C₅H₁₁Cl₂O₃V (space group P-1), evaluated at temperature T = 300 K
functional: ML-r2SCAN+rVV10
median phonon MFP for thermal transport: 9.4 nm

LiTbSiS₄ (space group P2₁2₁2₁), evaluated at temperature T = 300 K
functional: ML-r2SCAN+rVV10
median phonon MFP for thermal transport: 34.3 nm

CaCuF₄ (space group I4₁/a), evaluated at temperature T = 300 K
functional: ML-r2SCAN
median phonon MFP for thermal transport: 11.6 nm

Ca₂HfO₄ (space group Pbam), evaluated at temperature T = 300 K
functional: ML-r2SCAN
median phonon MFP for thermal transport: 27.7 nm

CdHf(PO₄)₂ (space group C2/m), evaluated at temperature T = 300 K
functional: ML-r2SCAN
median phonon MFP for thermal transport: 5.6 nm

CrVW2O8 (space group P2/c), at 300 K
functional: ML-r2SCAN+U
median phonon MFP for thermal transport: 73 nm

CaAl₂TeSe₆ (space group Pc), evaluated at temperature T = 300 K
functional: ML-r2SCAN
median phonon MFP for thermal transport: 14.6 nm

Mg3TeO6 (space group R3), at 300 K
functional: ML-r2SCAN+U
median phonon MFP for thermal transport: 57 nm

LaBi₂O₄Cl (space group P4/mmm), evaluated at temperature T = 300 K
functional: ML-r2SCAN
median phonon MFP for thermal transport: 19.1 nm

YGdOS₂ (space group P4/nmm), evaluated at temperature T = 300 K
functional: ML-r2SCAN+rVV10
median phonon MFP for thermal transport: 18.1 nm

Gd2FeInO7 (space group Imma), at 300 K
functional: ML-r2SCAN
median phonon MFP for thermal transport: 24.2 nm

BaSrPa₂O₇ (space group Immm), evaluated at temperature T = 300 K
functional: ML-r2SCAN
median phonon MFP for thermal transport: 6.1 nm

Li2MgSiSe4 (space group P21/c), at 300 K
functional: ML-r2SCAN
median phonon MFP for thermal transport: 55 nm

scheelite-type CaZnF₄, evaluated at temperature T = 300 K
functional: ML-r2SCAN
median phonon MFP for thermal transport: 4.4 nm

FeHS (space group P2₁/c), evaluated at temperature T = 300 K
functional: ML-r2SCAN
median phonon MFP for thermal transport: 35.9 nm

In3AsSe3 (space group Pmm2), at 300 K
functional: ML-r2SCAN+rVV10
median phonon MFP for thermal transport: 18.8 nm

CoCd₃Se₄ (space group I-42m), evaluated at temperature T = 300 K
functional: ML-r2SCAN+rVV10
median phonon MFP for thermal transport: 141 nm

HfCr₂O₈ (space group P2₁2₁2₁), evaluated at temperature T = 300 K
functional: ML-r2SCAN+U+rVV10
median phonon MFP for thermal transport: 5.9 nm

PrZnAsO (space group P4/nmm), evaluated at temperature T = 300 K
functional: ML-r2SCAN
median phonon MFP for thermal transport: 21.3 nm

Zn₂TePd₂SeO₁₂ (space group Cmmm), evaluated at temperature T = 300 K
functional: ML-r2SCAN
median phonon MFP for thermal transport: 41 nm

LaAsS₄ (space group P2₁/c), evaluated at temperature T = 300 K
functional: ML-r2SCAN
median phonon MFP for thermal transport: 23.4 nm

Cu₂NiPtO₄ (space group P2/m), evaluated at temperature T = 300 K
functional: ML-r2SCAN+U
median phonon MFP for thermal transport: 152 nm

Sr₁₅Ni₁₆TaO₄₈ (space group P1), evaluated at temperature T = 300 K
functional: ML-r2SCAN+U+rVV10
median phonon MFP for thermal transport: 14.2 nm

RaSrCa₂As₂O (space group I4mm), evaluated at temperature T = 300 K
functional: ML-r2SCAN+rVV10
median phonon MFP for thermal transport: 39 nm

CsKNp2O7 (space group P4/mmm), at 300 K
functional: ML-r2SCAN
median phonon MFP for thermal transport: 7.2 nm

Y₂Mg₁₀V₇Se₅O₁₆ (space group R3m), evaluated at temperature T = 300 K
functional: ML-r2SCAN+U
median phonon MFP for thermal transport: 34.5 nm

Cd₂SiO₄(TeO₃) (space group P2₁), evaluated at temperature T = 300 K
functional: ML-r2SCAN
median phonon MFP for thermal transport: 15.3 nm

NbSbO4 (space group C2/m), at 300 K
functional: ML-r2SCAN+U
median phonon MFP for thermal transport: 8.3 nm

Mg₄V₃AsO₁₄ (space group P-1), evaluated at temperature T = 300 K
functional: ML-r2SCAN
median phonon MFP for thermal transport: 22.0 nm

Zn8Mo3WSe4O28 (space group Pmmn), at 300 K
functional: ML-r2SCAN
median phonon MFP for thermal transport: 18.0 nm

ZnSeS (space group P2₁/c), evaluated at temperature T = 300 K
functional: ML-r2SCAN
median phonon MFP for thermal transport: 42 nm

BaLi₄SnO₆ (space group Cmcm), evaluated at temperature T = 300 K
functional: ML-r2SCAN
median phonon MFP for thermal transport: 14.7 nm